Surrogate-model predictions

estimated HSE06 predicts that one F atom in place of a host O atom immediately neighbouring a single Fe atom replacing Al in α-Al2O3 in R-3c (remark: shallow levels aren't counted) has a 0/-1 level, VBM-referenced of 6.82 eV.

ML-predicted HSE06 gives Mn substituting for Sn paired with a N_O substitution in rutile SnO2 in P42/mnm (remark: shallow levels aren't counted) a ε(+1/0) referenced to the valence band edge of 1.17 eV.

surrogate HSE06 predicts that S on C's site next to Sb on C's site in 3C-SiC (remark: shallow levels aren't counted) has a transition level above valence band (+2/+1) of 2.12 eV.

estimated HSE06 gives substitutional Si on the Hf sublattice paired with a Fe atom at an interstitial site in monoclinic HfO2 (remark: shallow levels aren't counted) a transition level above valence band (+2/+1) of 2.6 eV.